Q: What does ML-HSE06 hybrid DFT give for Pb₄Hf₃GeO₁₂ (R3m, No. 160)?
A: The high-frequency relative permittivity is 5.14.

Q: What does ML-HSE06 hybrid DFT give for Li4Ca4Sb3As (P1)?
A: The high-frequency relative permittivity is 8.4.

Task: estimate the ML-r2SCAN and r2SCAN+rVV10 result for Cs₂Se (dicesium selenide) (Pnma, No. 62).
Answer: high-frequency relative permittivity 3.83

Q: What does ML-r2SCANh give for Hf2Ti3Al4In6O25 (Cmc21)?
A: The high-frequency relative permittivity is 4.07.

Q: What does ML-r2SCAN and r2SCAN+rVV10 give for BeAg₂(CO₃)₂ (P3̄, No. 147)?
A: The high-frequency relative permittivity is 3.30.

Task: estimate the ML-r2SCAN and HSE06 result for CuNbO₃F (P1̄, No. 2).
Answer: high-frequency relative permittivity 3.90

Q: What does ML-r2SCAN meta-GGA give for GdH₁₀C₃Br₃N₂ (P2₁/c, No. 14)?
A: The high-frequency relative permittivity is 2.95.

Task: estimate the ML-r2SCAN+U and HSE06 result for Ca2WO4 (Pbca).
Answer: high-frequency relative permittivity 4.57

Q: What does ML-r2SCAN meta-GGA give for SrHgCdF₆ (P6̄, No. 174)?
A: The clamped-ion permittivity ε∞ computed with the r2SCAN functional is 2.81.

Task: estimate the ML-r2SCAN and HSE06 result for Ag₂SiF₇ (C2/c, No. 15).
Answer: high-frequency relative permittivity 3.91

Q: What does ML-r2SCAN and HSE06 give for Ho₂HfO₅ (Pnma, No. 62)?
A: The high-frequency relative permittivity is 3.88.

Q: What does ML-HSE06 hybrid DFT give for Sr₂LaNbN₄ (Pmn2₁, No. 31)?
A: The high-frequency relative permittivity is 5.14.

Task: estimate the ML-r2SCAN and r2SCAN+rVV10 result for C2H4LiNaO5 (P-1).
Answer: high-frequency relative permittivity 2.20

Q: What does ML-HSE06 hybrid DFT give for AsTeAt (P3m1)?
A: The high-frequency relative permittivity is 18.9.

Task: estimate the ML-r2SCAN meta-GGA result for RaGe₃O₄ (P6̄2c, No. 190).
Answer: clamped-ion permittivity ε∞ computed with the r2SCAN functional 4.70

Task: estimate the ML-r2SCAN meta-GGA result for Zn₅Se₄F₂ (Pmn2₁, No. 31).
Answer: clamped-ion permittivity ε∞ computed with the r2SCAN functional 5.15